Surrogate-model predictions

orthorhombic IrGe(001)/cubic BaSnO3(100) by ML-predicted r2SCAN+rVV10 (remark: this method failed a lab check: work of separation) -> separation work 1.5 J m⁻²
cubic Na2Se(110)/benitoite-type BaTiSi3O9(0001) by ML-predicted r2SCAN+rVV10 -> separation work 0.9 J m⁻²